| Compound | Method | Remark | Total dielectric constant (electronic + ionic) |
|---|---|---|---|
| a-Ta$_{0.71}$Ge$_{0.15}$Hf$_{0.14}$O$_{2.355}$ | ML-r²SCAN | a learned potential made the glass | 16.1 |
| amorphous Sb39P6S55 | ML-r²SCAN | a learned potential made the glass | 19.7 |
| a-Ta$_{0.47}$Ti$_{0.44}$Pb$_{0.09}$O$_{2.145}$ | ML-r²SCAN | a learned potential made the glass | 24.0 |
| a-Ge$_{0.18}$Te$_{0.27}$S$_{0.55}$ | ML-r²SCAN | a learned potential made the glass | 10.8 |
| amorphous Nb69Si19Fe12 oxide | ML-r²SCAN | a learned potential made the glass | 16.7 |
| a-Bi$_{0.6}$Al$_{0.4}$O$_{1.5}$ | ML-r²SCAN | a learned potential made the glass | 18.6 |
| a-Ta$_{0.66}$Zr$_{0.24}$La$_{0.1}$O$_{2.28}$ | ML-r²SCAN | a learned potential made the glass | 20.4 |
| amorphous Al49Zr35Hf16 oxynitride with 43% N | ML-r²SCAN | a learned potential made the glass | 18.4 |
| amorphous Ga69Ca17Zr8Si6 oxynitride with 40% N | ML-r²SCAN | a learned potential made the glass | 13.7 |
| amorphous Ge67Zn33 oxide | ML-r²SCAN | a learned potential made the glass | 9.0 |
| a-SiHfO$_x$N$_y$ (Si:Hf = 74:26, O:N = 72:28) | ML-r²SCAN | a learned potential made the glass | 8.0 |
| a-Ge$_{0.22}$Te$_{0.6}$Se$_{0.18}$ | ML-r²SCAN | a learned potential made the glass | 21.4 |